Estimated by a model fitted to DFT

1. monoclinic HfO2, nearest-neighbor pair of an iron atom at an interstitial site and magnesium on the hafnium site: surrogate HSE06 energy released by the reaction Mg_Hf(-2) + Fe_i(+3) → Mg_Hf–Fe_i(+1) 2.58 eV